tetragonal BiOBr(001)/cubic PbPo(111) interface
functional: ML-r2SCAN+rVV10 with HSE06 band edges
valence band offset Ev(BiOBr) − Ev(PbPo): -3.47 eV